Machine-learning estimates, not calculations

## GdAlO3(110) covered by Ta2Si(112)
ML-predicted r²SCAN+rVV10 results
remark: this method failed a lab check: work of separation
work per unit area to separate the interface into two free surfaces: 2.39 J m-2

## TmAu(100) covered by WN(10-12)
ML-predicted r²SCAN+rVV10 results
work per unit area to separate the interface into two free surfaces: 3.71 J m-2

## I-43m Pd16S7(110) on Fd-3m YRh2(110)
ML-predicted r²SCAN+rVV10 results
work per unit area to separate the interface into two free surfaces: 3.44 J m-2

## YVO4(110) covered by Ca2Sn(100)
ML-predicted r²SCAN+rVV10 results
work per unit area to separate the interface into two free surfaces: 0.96 J m-2

## KO(111) covered by PrOBr(001)
ML-predicted r²SCAN+rVV10 results
work per unit area to separate the interface into two free surfaces: 0.19 J m-2

## PdS(101) covered by MgAg(110)
ML-predicted r²SCAN+rVV10 results
remark: this method failed a lab check: work of separation
work per unit area to separate the interface into two free surfaces: 1.99 J m-2

## Im-3m W(100) on I4/mcm V5Si3(110)
ML-predicted r²SCAN+rVV10 results
work per unit area to separate the interface into two free surfaces: 6.39 J m-2

## TaB2(10-12) covered by hexagonal C(0001)
ML-predicted r²SCAN+rVV10 results
work per unit area to separate the interface into two free surfaces: 1.02 J m-2

## Fe2O3(10-11) covered by Sn(101)
ML-predicted r²SCAN+rVV10 results
remark: this method failed a lab check: work of separation
work per unit area to separate the interface into two free surfaces: 1.19 J m-2

## Pm-3m ScPt(110) on Pm-3m TaIr3(100)
ML-predicted r²SCAN+rVV10 results
work per unit area to separate the interface into two free surfaces: 4.21 J m-2

## NbPd3(001) covered by Ru7B3(10-10)
ML-predicted r²SCAN+rVV10 results
work per unit area to separate the interface into two free surfaces: 4.97 J m-2

## I4/mmm Pt2Si(112) on Pm-3m YbIn(100)
ML-predicted r²SCAN+rVV10 results
work per unit area to separate the interface into two free surfaces: 3.11 J m-2